Estimates from a network trained on simulations for possibly hypothetical materials (not first-principles results).

Within ML-HSE06, amorphous SiTaYOxNy (Si:Ta:Y = 78:14:8, O:N = 61:39) (remark: a learned potential made the glass) is found to have an estimated band gap including tail states of 3.53 eV.
amorphous As57Ge7Se28Te8 was studied in ML-r²SCAN+D3 (remark: a learned potential made the glass), where its estimated Eg excluding tail states equals 1.39 eV.